crystal & symmetry & system & method & result \\
\hline
Ba2PtBiN & No. 10 & - & ML-r2SCAN+rVV10 & T_lum (film thickness 10 nm) 49.7 % \\
Mg2Ga3Si & No. 115 & - & ML-r2SCAN & localized surface plasmon resonance quality factor −ε1/ε2 at 633 nm 0.25 \\
Na2NiInF7 & C2/c & - & ML-HSE06 & birefringence Δn 0.012 \\
Rb2TiGe6O15 & No. 9 & - & ML-r2SCAN shifted to the HSE06 gap & optical birefringence (λ → ∞) 0.029 \\
BaNiSb & P213 & - & ML-r2SCAN+rVV10 & real part of the dielectric constant at a wavelength of 633 nm 1.3 \\
TiFe2Si2 & I4/mmm & (101) surface & ML-r2SCAN & mean in-plane tensile surface stress 0.30 N/m \\
SrThO3 & Pm-3m & - & ML-DD-r2SCANH with spin-orbit coupling & energy by which the lowest direct gap exceeds the band gap with the DD-r2SCANH functional 0.123 eV \\
CsEuSiSe4 & No. 19 & neutral vacant Cs site (Va_Cs), under cesium-rich conditions & ML-r2SCAN+rVV10 & unrelaxed E_form 4.31 eV \\